Formula, Symmetry, Functional, Mean sound speed [km/s]
SnCrLiS4, Imma, ML-DFT (r2SCAN), 3.36